Values estimated by a neural network for possibly hypothetical materials (not calculations)

At the ML-r2SCAN+rVV10 level, amorphous Si62N14H16O8 at 2.529 g/cm³ (remark: a learned potential made the glass) shows a modulus of elasticity of 125 GPa.
According to ML-r2SCAN+rVV10, a-B-Se-Te (37 at.% Se and 19 at.% Te, balance B) (remark: a learned potential made the glass) has a modulus of elasticity of 35.0 GPa.
According to ML-r2SCAN+rVV10, a-Al-Bi-O (cation ratio Al:Bi = 88:12) (remark: a learned potential made the glass) has a modulus of elasticity of 139 GPa.
According to ML-r2SCAN+rVV10, amorphous Mg66La34 oxide (remark: a learned potential made the glass) has a modulus of elasticity of 98 GPa.
At the ML-r2SCAN+rVV10 level, a-HfPbON (28 at.% Hf, 15.1 at.% Pb, 28.4 at.% O and 28.4 at.% N) (remark: a learned potential made the glass) shows a modulus of elasticity of 98 GPa.
At the ML-r2SCAN+rVV10 level, a-Te-In (27 at.% In, balance Te) (remark: a learned potential made the glass) shows a modulus of elasticity of 23.1 GPa.
According to ML-r2SCAN, a-P-Ga (45 at.% Ga, balance P) (remark: a learned potential made the glass; the modulus is about 15% above a fully relaxed glass's) has a modulus of elasticity of 77 GPa.
At the ML-r2SCAN+rVV10 level, a-Sc-Se-As (30 at.% Se and 15 at.% As, balance Sc) (remark: a learned potential made the glass) shows a modulus of elasticity of 72 GPa.
According to ML-r2SCAN+rVV10, a-SiB0.639 (2.437 g/cm3) (remark: a learned potential made the glass) has a modulus of elasticity of 154 GPa.
At the ML-r2SCAN+rVV10 level, a-S-Ge-Te (22 at.% Ge and 22 at.% Te, balance S) (remark: a learned potential made the glass) shows a modulus of elasticity of 15.1 GPa.
At the ML-r2SCAN+rVV10 level, amorphous Ta47Zn33Si11Ba9 oxide (remark: a learned potential made the glass) shows a modulus of elasticity of 83 GPa.
At the ML-r2SCAN level, Ni-B-C-Fe metallic glass (28 at.% B, 10 at.% C and 7 at.% Fe, balance Ni) (remark: a learned potential made the glass; the modulus is about 15% above a fully relaxed glass's) shows a modulus of elasticity of 162 GPa.
According to ML-r2SCAN, a-Ta-B-W-Si (39 at.% B, 12 at.% W and 6 at.% Si, balance Ta) (remark: a learned potential made the glass; the modulus is about 15% above a fully relaxed glass's) has a modulus of elasticity of 275 GPa.
At the ML-r2SCAN+rVV10 level, amorphous aluminum magnesium yttrium oxide (Mg/(Al+Mg+Y) = 0.27, Y/(Al+Mg+Y) = 0.04) (remark: a learned potential made the glass) shows a modulus of elasticity of 139 GPa.
At the ML-r2SCAN+rVV10 level, amorphous Al50Zr29Ag21 oxide (remark: a learned potential made the glass) shows a modulus of elasticity of 121 GPa.
At the ML-r2SCAN+rVV10 level, amorphous Hf48Al38Ba14 oxide (remark: a learned potential made the glass) shows a modulus of elasticity of 116 GPa.